Surrogate-model predictions

| Crystal | Space group | System | Method | Result |
|---|---|---|---|---|
| HfO2 | Pca21 | complex of aluminum at a hafnium site and a sulfur atom occupying an oxygen site | estimated HSE06 | neutral-state association energy 1.99 eV |
| alpha-SnO | P4/nmm | single S atom replacing O paired with one K atom in place of a host Sn atom at nearest-neighbour distance | estimated HSE06 | binding energy (positive if they attract) (between neutral defects) 0.28 eV |
| periclase (MgO) | - | single S atom replacing O directly beside In on the Mg sublattice | estimated HSE06 | energy lowering upon pairing, In_Mg(+1) + S_O(0) → In_Mg–S_O(+1) 0.1 eV |
| diamond | - | H at an interstitial site with Cr at an interstitial site as its nearest neighbour | estimated HSE06 | charge-conserving binding energy for Cr_i(+1) + H_i(0) → Cr_i–H_i(+1) 2.9 eV |
| alpha-quartz SiO2 | P3221 | As on O's site next to Re on Si's site | ML-HSE06 | complex binding energy with E_F at mid-gap 2.87 eV |
| zinc-blende SiGe | F-43m | complex of As substituting for Si and an extra, interstitial Li atom, an ordered alloy | ML-estimated HSE06 | neutral complex dissociation energy 0.16 eV |
| HfSiO4 | I41/amd | Cu_Hf-Zr_Si pair | estimated HSE06 | binding energy when E_F lies at the conduction band's bottom -0.29 eV |
| bixbyite In2O3 | Ia-3 | Mn on In's site next to P on O's site | surrogate HSE06 | charge-neutral pair binding energy 0.89 eV |
| crystalline InGaZnO4, with Ga and Zn ordered in rows | - | one Mg atom in place of a host Zn atom immediately neighbouring Ba substituting for Ga | ML-HSE06 | binding energy (positive if they attract) (Ba_Ga(-1) + Mg_Zn(0) → Ba_Ga–Mg_Zn(-1)) 0.03 eV |
| 4H-SiC | - | complex of tellurium replacing a silicon atom and the carbon vacancy | surrogate HSE06 | binding energy (positive if they attract) (between neutral defects) 4.19 eV |
| beta-Ga2O3 | - | Se on O's site next to Te on O's site | surrogate HSE06 | binding energy with pair and constituents neutral 0.21 eV |
| quartz-type GeO2 | - | Zn on Ge's site next to Zn on Ge's site | ML-HSE06 | binding energy for all-neutral constituents 1.99 eV |
| zinc-blende InP | F-43m | nearest-neighbor pair of a H_i interstitial and fluorine replacing a phosphorus atom | ML-predicted HSE06 | binding energy (positive if they attract) (F_P(0) + H_i(+1) → F_P–H_i(+1)) 1.59 eV |
| silicon | - | Mn_i defect as a nearest neighbour of I occupying one Si site | ML-estimated HSE06 | binding energy (positive if they attract) (Fermi level at the valence band's top) -0.88 eV |
| rutile SnO2 | - | S on O's site next to Sb on Sn's site | ML-HSE06 | pair binding energy for a Fermi level at the conduction band's bottom 0.01 eV |
| cubic BAs | F-43m | W at a site normally held by B as a nearest neighbour of As on the B sublattice | ML-HSE06 | binding energy (positive if they attract) (Fermi level at the conduction band's bottom) 0.48 eV |